ZnBeGeSnN$_4$ (space group Pmn2$_1$, no. 31)
functional: ML-hybrid DFT (HSE06)
formation enthalpy: -0.29 eV/atom